Learned estimates of DFT results (not first-principles results)

We ran ML-r2SCAN on Co2PdGa3 (P4/mmm) and found that its transverse sound velocity is 2.61 km s⁻¹.
We ran ML-r2SCAN+rVV10 on La6Ge2SiSe3 (C2/m) and found that its transverse sound velocity is 2.51 km s⁻¹.
We ran ML-r2SCAN on La2TaPt (P4/mmm) and found that its transverse sound velocity is 1.60 km s⁻¹.
When In2SiSe (Cmcm) is calculated with ML-r2SCAN, the transverse sound velocity is 1.98 km s⁻¹.